Machine-learning estimates, not calculations

bulk hexagonal BN, V_B-K_i pair | ML-HSE06 | binding energy associated with v_B(-2) + K_i(+1) → v_B–K_i(-1) 5.18 eV
HfZrO4 [Pc], La on Hf's site next to Lu on Hf's site, an ordered alloy | ML-predicted HSE06 | energy gain upon La_Hf(-1) + Lu_Hf(-1) → La_Hf–Lu_Hf(-2) -0.17 eV
Ge [Fd-3m], Fe_Ge–V_Ge pair with charge 0, diamond-cubic | estimated r2SCAN | migration barrier 0.9 eV
fluorite CaF2, Na substituting for Ca directly beside the N-on-F substitution | surrogate HSE06 (remark: shallow levels aren't counted) | E_C − ε(-1/-2) 5.08 eV
wurtzite GaN, interstitial S atoms carrying total charge -2 | surrogate r2SCAN | migration barrier 1.5 eV
wurtzite AlN, Fe at an Al site beside B replacing an Al atom | ML-predicted HSE06 | neutral-state association energy 0.15 eV
diamond, O replacing a C atom next to a Fe interstitial | ML-estimated HSE06 (remark: shallow levels aren't counted) | charge transition level (0/-1) below the conduction band minimum 1.62 eV
4H-SiC [P63mc], substitutional P on the Si sublattice paired with a Cl interstitial | estimated HSE06 | binding energy for all-neutral constituents 2.15 eV